* Rb2Na2Eu4Ta2O13 (C2/c): ML-r²SCAN distance to the next conduction band of its spin 0.0 eV
* ZnMnUO5 (C2/c): ML-r2SCAN+U distance to the next conduction band of its spin 0.0 eV
* KNiPO4 (P21): ML-r²SCAN distance to the next conduction band of its spin 0.0 eV
* Mg4MnS5 (C2/m): ML-r²SCAN distance to the next conduction band of its spin 0.1 eV
* LiFeSb2O7 (Pnna): ML-r²SCAN distance to the next conduction band of its spin 0.2 eV
* CeNiP2O8 (P-3m1): ML-r2SCAN+U distance to the next conduction band of its spin 0.0 eV
* MnFePdO6 (I41/a): ML-r2SCAN+U distance to the next conduction band of its spin 0.1 eV
* Mo3Cr(PO4)6 (R3): ML-r2SCAN+U distance to the next conduction band of its spin 0.0 eV
* ZnSc2CrO6 (P1): ML-r2SCAN+U distance to the next conduction band of its spin 1.9 eV
* Ag2CuFe2(PO4)3 (C2/c): ML-r2SCAN+U distance to the next conduction band of its spin 0.0 eV
* Na2VO2F (C2/m): ML-r2SCAN+U distance to the next conduction band of its spin 0.2 eV
* Ti3Fe4Ge3S14 (Pbca): ML-r2SCAN+rVV10 distance to the next conduction band of its spin 0.0 eV
* Al2Cr4O9 (P-3c1): ML-r2SCAN+U distance to the next conduction band of its spin 0.0 eV
* BaCo2GeO6 (P21): ML-r2SCAN+U distance to the next conduction band of its spin 0.0 eV
* Mn2Ru3O6Cl (P2/c): ML-r2SCAN+U+rVV10 distance to the next conduction band of its spin 0.0 eV
* Ba6PuO8 (Fm-3m): ML-r²SCAN distance to the next conduction band of its spin 0.0 eV